Estimates, from a fitted model

# ML-estimated energy gap [eV]; ML-estimated static dielectric constant; ML-estimated Debye temperature Θ_D [K]; ML-estimated atomic volume [Å³ per atom]; ML-estimated formation enthalpy [eV per atom]
K₄CaTl₂O₆, 2.3 10.7 270 18.00 -1.6
K₀.₄Na₀.₆HoSiS₄, 3.4 10.9 260 23.2 -1.6
NaInGeSe₄, 2.3 9.6 170 28.2 -0.70
KWO₆, 3.4 7.5 230 15.28 -1.4
CePSe, 0.8 18.9 280 23.7 -1.7
AlZnInSe₄, 2.5 9.5 240 25.4 -0.9
In₀.₇Ga₀.₃AgTe₂, 1.1 11.1 160 31.8 -0.30
Er₁.₂Y₁.₈CrS₆, 1.3 19.2 320 20.0 -2.0
LiGeN₆, 4.4 6.6 400 12.55 0.23
Na₂TiFeSb₃O₁₂, 2.6 17.5 500 11.78 -2.0
Be₂MnO₄, 2.2 10.0 810 8.47 -2.6
TbTaSe4, 0.9 20.8 200 24.3 -1.3
ZnAg₂GeS₄, 2.5 8.5 250 21.4 -0.49
LaScSe3, 1.3 22.6 260 25.2 -2.1
Cr₀.₄Sb₀.₆Cl₃, 2.2 7.3 180 26.8 -1.1
Tl₂AsHO₅, 3.3 13.9 190 15.25 -1.1